Estimates for ideal, clean interfaces

We ran estimated r²SCAN+rVV10 on Pnnm NiSb2(010) on Fd-3m LiGa(110) and found that its work per unit area to separate the interface into two free surfaces is 1.24 J m⁻². When Co2AlSi2(0001) [P-3m1]/Bi4O7(010) [P-1] is calculated with estimated r²SCAN+rVV10 (remark: this method failed a lab check: work of separation), the work per unit area to separate the interface into two free surfaces is 1.65 J m⁻². We ran estimated r²SCAN+rVV10 on Rb2PtCl6(110) [Fm-3m]/InGaP2(100) [P-4m2] [zincblende (110)] and found that its work per unit area to separate the interface into two free surfaces is 0.34 J m⁻². When Fd-3m HfMo2(100) on Pnma Ni2Ge(100) is calculated with estimated r²SCAN+rVV10, the work per unit area to separate the interface into two free surfaces is 4.37 J m⁻². We ran estimated r²SCAN+rVV10 on Ti5Al2C3(0001) [R-3m]/TlI(010) [Cmcm] (remark: this method failed a lab check: work of separation) and found that its work per unit area to separate the interface into two free surfaces is 1.34 J m⁻². We ran estimated r²SCAN+rVV10 on LiF(100) [Fm-3m]/Cu2CdGeTe4(001) [I-42m] and found that its work per unit area to separate the interface into two free surfaces is 0.24 J m⁻². When CoB(110) [Pnma]/CsPbCl3(100) [Pm-3m] is calculated with estimated r²SCAN+rVV10 (remark: this method failed a lab check: work of separation), the work per unit area to separate the interface into two free surfaces is 1.03 J m⁻². We ran estimated r²SCAN+rVV10 on PrOBr(001) [P4/nmm]/BaCl2(100) [Pnma] and found that its work per unit area to separate the interface into two free surfaces is 0.3 J m⁻². We ran estimated r²SCAN+rVV10 on IrGe(011) [Pnma]/Pd2B(010) [Pnnm] and found that its work per unit area to separate the interface into two free surfaces is 2.31 J m⁻². We ran estimated r²SCAN+rVV10 on Al2O3(0001) [R-3c]/MnTe(0001) [P6_3/mmc] and found that its work per unit area to separate the interface into two free surfaces is 0.34 J m⁻². When YScO3(100) [Pnma]/Cu2ZnGeS4(001) [I-42m] is calculated with estimated r²SCAN+rVV10, the work per unit area to separate the interface into two free surfaces is 0.73 J m⁻². We ran estimated r²SCAN+rVV10 on NbO(100) [Pm-3m]/Hf3Al3C5(0001) [P6_3/mmc] and found that its work per unit area to separate the interface into two free surfaces is 2.84 J m⁻².